ML-r2SCANh gives rhombohedral K4MgBi2 (R-3m, no. 166) a formation enthalpy of -0.5 eV/atom.
ML-r2SCAN meta-GGA predicts that Nb3Ru4Al (P4/mmm) has a formation enthalpy of -0.4 eV/atom.
ML-r2SCAN meta-GGA predicts that cubic TaCo4Zn (F-43m, no. 216) has a formation enthalpy of -0.1 eV/atom.
ML-r2SCAN+rVV10 predicts that Ba2GaAsO (P21/m) has a formation enthalpy of -1.7 eV/atom.
ML-r2SCAN+rVV10 predicts that K3PaPu2Te6 (C2/m) has a formation enthalpy of -1.4 eV/atom.
ML-r2SCAN+rVV10 gives hexagonal Ca3Si4Bi3 (P-62m, no. 189) a formation enthalpy of -0.4 eV/atom.
ML-r2SCAN meta-GGA gives orthorhombic Nb3NiIrRu3 (Cccm, no. 66) a formation enthalpy of -0.3 eV/atom.
ML-r2SCAN meta-GGA gives tetragonal NaAm3Te4 (I4/mmm, no. 139) a formation enthalpy of -1.6 eV/atom.
ML-r2SCAN meta-GGA gives tetragonal CoMg2Ir (I-4m2, no. 119) a formation enthalpy of -0.1 eV/atom.
ML-r2SCAN meta-GGA gives Zr8Co3Pd (C222) a formation enthalpy of -0.2 eV/atom.
ML-r2SCAN meta-GGA predicts that hexagonal V2CdN (P63/mmc, no. 194) has a formation enthalpy of -0.7 eV/atom.
ML-r2SCAN meta-GGA predicts that orthorhombic CuAg2Al6 (Immm, no. 71) has a formation enthalpy of -0.1 eV/atom.
ML-r2SCAN meta-GGA gives monoclinic Zr3NiRh3As4 (Pm, no. 6) a formation enthalpy of -1.0 eV/atom.
ML-r2SCAN meta-GGA predicts that orthorhombic Pd2SbSi (Pmc21, no. 26) has a formation enthalpy of -0.4 eV/atom.
ML-r2SCAN meta-GGA predicts that orthorhombic CrOC (Pmmn, no. 59) has a formation enthalpy of -0.9 eV/atom.
ML-r2SCAN+rVV10 gives La7Hf2Bi7SeS24 (P21/m) a formation enthalpy of -1.5 eV/atom.